Machine-learning estimates, not calculations

compound, system, theory, remark, transition level ε(-/2-) measured from the VBM [eV]
monoclinic HfO₂, (As_{O}–Mo_{Hf}) defect complex, ML-estimated DFT-HSE06, shallow levels aren't counted, 4.76